# Values estimated by a neural network for materials that may not exist (not simulated directly)

- (0001)-oriented Mn6 Sn6 Y1 surface (P6/mmm): an ML model of the study of adsorption in HSE06+D4 (starting from r2SCAN's structures) HSE06+D4 adsorption energy of hydrogen -0.75 eV
- amorphous B56Hf24Si20 oxide: ML-r2SCAN+rVV10 (remark: a learned potential made the glass) tensile modulus 57 GPa
- (11-22)-oriented Hf3 Mo6 N8 surface (P-31m): ML-BEEF-vdW, on RPBE's structures BEEF-vdW-computed energy of adsorption for CH₃ 0.07 eV
- (100)-oriented Ag1 Au1 F4 surface (I4/mcm), from the bulk band edges: ML-DFT-HSE06 ionization potential (IP) 8.31 eV
- (010)-oriented Mg1 P2 Si1 surface (Pna2₁): ML-DFT-r2SCAN ionization potential (IP) 5.71 eV
- Al₂O₃ with a crystalline VW metal gate: ML-DFT-r2SCAN (remark: a learned potential made the glass; this method failed a lab check) effective metal work function 4.23 eV
- Cd1 Ge1 Li2 S4 (Pna2₁): ML-DFT-r2SCAN CBM effective mass 0.48 m0
- Fm-3m CsH(100) on Pnma LaBO3(011): ML-r2SCAN+rVV10 with HSE06 band edges VBO (film relative to the substrate) 2.13 eV
- AlNbO4 (C2/m), Al vacancy, in the growth that favours it most: ML-r2SCAN with HSE06 band edges (remark: further charges may be stable) formation energy (E_F = E_g/2) 4.39 eV
- Ir(111) on top of In₂O₃(11−20) (corundum type): ML-r2SCAN+rVV10 (remark: this method failed a lab check) W_sep 1.85 J m-2
- Cu1 Nb1 O3 (C2/m), interstitial H atom (Hᵢ): ML-DD-RSH-CAM (remark: further charges may be stable) (+/0) level relative to the valence band maximum 2.14 eV
- Sn₁₃.₁Zn₉.₇Zr₉.₄Ga₅.₂O₆₂.₅ glass: ML-r2SCAN+rVV10 (remark: a learned potential made the glass) tensile modulus 121 GPa